Estimates, from a fitted model

Columns: ML-estimated Knoop hardness [GPa]; ML-estimated Debye temperature Θ_D [K]; ML-estimated energy of formation [eV/atom]
NdAl2Si2, 4.82, 380, -0.49
Ti0.84Nb0.16B2, 26.5, 1100, -1.04
CeAuGa, 3.85, 200, -0.76
tricobalt nitride (Co3N), 7.2, 430, 0.03
Ge0.7Sn0.3, 4.72, 290, 0.03
LiCoS2 (I-42d), 2.59, 340, -0.83
CCo3Dy, 6.1, 400, -0.31
Pr9Nb3N4O31, 3.71, 360, -2.73
LaZnCuSe3, 2.26, 240, -1.27
Pt2S7Yb2, 3.05, 230, -1.11
V2Ca8O13, 6.5, 500, -3.15
Tb3Al0.06In0.94N (Pm-3m), 6.5, 310, -1.08
Cu1.1Pt0.83Pd0.14Sb0.582Bi0.388S2.96 (P2_12_12_1), 1.81, 230, -0.40
CaTm2Ge2, 4.18, 300, -0.88
ZrRh3B4, 16.2, 510, -0.64
ScRh3P, 6.1, 340, -1.01
SrMg2Ga2, 2.88, 300, -0.34
Cd3Ni4P6O22, 6.7, 500, -2.12
Ti0.82Y0.2S2, 2.55, 350, -1.54
Mg2Ir5PdB2, 9.4, 320, -0.41
Mg3Nb2ZnO9, 10.2, 560, -2.88
RbAl3SO8, 6.5, 520, -2.80
Ti5Se8, 3.53, 290, -1.30
Zr4C3, 13.6, 540, -1.01